ML estimates

Calculations on CsSiAsTe (P-43m) with ML-DFT (r2SCAN) yield a predicted least direct gap slope with log volume of 0.61 eV.

Calculations on SnSiF6 (Fm-3m) with ML-DFT (r2SCAN) yield a predicted least direct gap slope with log volume of 3.13 eV.

With ML-DFT (r2SCAN), we obtain for Sr3Bi2O6 (I4/mmm) a predicted least direct gap slope with log volume of 1.62 eV.

With ML-DFT (r2SCAN), we obtain for YS2F (C2/m) a predicted least direct gap slope with log volume of 1.00 eV.

With ML-DFT (r2SCAN), we obtain for SrZn2F6 (P4_2/mnm) a predicted least direct gap slope with log volume of -1.75 eV.

Calculations on CaGa2P2O7 (R32) with ML-DFT (r2SCAN) yield a predicted least direct gap slope with log volume of -2.34 eV.

Calculations on Sr2Ge3O8 (C2/m) with ML-DFT (r2SCAN) yield a predicted least direct gap slope with log volume of -7.10 eV.

With ML-DFT (r2SCAN), we obtain for Ba3Sr2CaO6 (C2/m) a predicted least direct gap slope with log volume of 2.16 eV.